Machine-learning estimates, not calculations

When P63/mcm Nb5N6(0001) on P63/mmc MoSe2(0001) is calculated with ML-estimated r²SCAN+rVV10 (remark: this method failed a lab check: work of separation), the work of interfacial separation is 1.48 J/m2.
We ran ML-estimated r²SCAN+rVV10 on a film of Sc5Si3(10-10) (P6_3/mcm) on Li3As(10-10) (P6_3/mmc) (remark: this method failed a lab check: work of separation) and found that its work of interfacial separation is 1.4 J/m2.
We ran ML-estimated r²SCAN+rVV10 on a film of Nb5N6(0001) (P6_3/mcm) on BeO(10-10) (P6_3mc) (remark: this method failed a lab check: work of separation) and found that its work of interfacial separation is 1.85 J/m2.
We ran ML-estimated r²SCAN+rVV10 on a film of Ti(0001) (P6_3/mmc) on KF(100) (Fm-3m) (remark: this method failed a lab check: work of separation) and found that its work of interfacial separation is 0.66 J/m2.
When a film of RbLaS2(10-14) (R-3m) on KSmS2(10-14) (R-3m) is calculated with ML-estimated r²SCAN+rVV10, the work of interfacial separation is 0.97 J/m2.
We ran ML-estimated r²SCAN+rVV10 on Re(0001) on RuO2(110) (rutile structure) (remark: this method has passed no lab check, and failed one on pairs that react) and found that its work of separation (WoS) is 3.23 J/m2.
When a film of Os(10-11) (P6_3/mmc) on AlNbO4(001) (C2/m) is calculated with ML-estimated r²SCAN+rVV10 (remark: this method failed a lab check: work of separation), the work of interfacial separation is 1.51 J/m2.
We ran ML-estimated r²SCAN+rVV10 on a film of V3B2(110) (P4/mbm) on Ni(100) (Fm-3m) and found that its work of interfacial separation is 5.72 J/m2.
We ran ML-estimated r²SCAN+rVV10 on a film of FePt(100) (P4/mmm) on LaSeF(10-12) (P6_3/mmc) (remark: this method failed a lab check: work of separation) and found that its work of interfacial separation is 1.75 J/m2.
We ran ML-estimated r²SCAN+rVV10 on a film of InGaSb2(100) (P-4m2) [zincblende (110)] on ScF3(110) (Pm-3m) and found that its work of interfacial separation is 0.41 J/m2.
When a film of ScPd3(100) (Pm-3m) on CoSn2(110) (I4/mcm) is calculated with ML-estimated r²SCAN+rVV10, the work of interfacial separation is 2.6 J/m2.
We ran ML-estimated r²SCAN+rVV10 on a film of Y3Ge5(001) (Fdd2) on CrSb(10-10) (P6_3/mmc) and found that its work of interfacial separation is 1.46 J/m2.
When a film of TiAl(110) (P4/mmm) on SrMg2N2(10-11) (P-3m1) is calculated with ML-estimated r²SCAN+rVV10 (remark: this method failed a lab check: work of separation), the work of interfacial separation is 1.11 J/m2.
When R-3c LaAlO3(10-14) on F-43m SiC(110) is calculated with ML-estimated r²SCAN+rVV10, the work of interfacial separation is 3.27 J/m2.
When a film of Sr2ZnN2(001) (I4/mmm) on Rb2HgO2(101) (I4/mmm) is calculated with ML-estimated r²SCAN+rVV10, the work of interfacial separation is 0.62 J/m2.
When P63mc MoN(10-10) on Pnma PrScO3(101) is calculated with ML-estimated r²SCAN+rVV10 (remark: this method failed a lab check: work of separation), the work of interfacial separation is 2.04 J/m2.
We ran ML-estimated r²SCAN+rVV10 on the Ba(110)/BN(0001) (layered boron nitride type) interface (remark: this method failed its lab check) and found that its work of separation (WoS) is 0.2 J/m2.
When a film of Ti3Al(0001) (P6_3/mmc) on SiO2(101) (I-42d) is calculated with ML-estimated r²SCAN+rVV10 (remark: this method failed a lab check: work of separation), the work of interfacial separation is 2.81 J/m2.
When La(001) on CaO(110) (rock salt structure) is calculated with ML-estimated r²SCAN+rVV10 (remark: this method failed a lab check: a work of adhesion's change between two substrates), the work of separation (WoS) is 1.56 J/m2.
We ran ML-estimated r²SCAN+rVV10 on a film of MgAg(110) (Pm-3m) on Ni2Si(100) (Pnma) and found that its work of interfacial separation is 2.55 J/m2.
When a film of YGe(001) (Cmcm) on YGe3(010) (Cmcm) is calculated with ML-estimated r²SCAN+rVV10, the work of interfacial separation is 1.92 J/m2.
We ran ML-estimated r²SCAN+rVV10 on a film of ThIr5(0001) (P6/mmm) on CsH(100) (Fm-3m) (remark: this method failed a lab check: work of separation) and found that its work of interfacial separation is 1.88 J/m2.
When the Sn(100)/rutile-structured MgF2(110) interface is calculated with ML-estimated r²SCAN+rVV10 (remark: this method failed a lab check: a work of adhesion's change between two substrates), the work of separation (WoS) is 0.34 J/m2.
We ran ML-estimated r²SCAN+rVV10 on Pnma Ni3B(001) on P6/mmm NbB2(11-20) and found that its work of interfacial separation is 5.56 J/m2.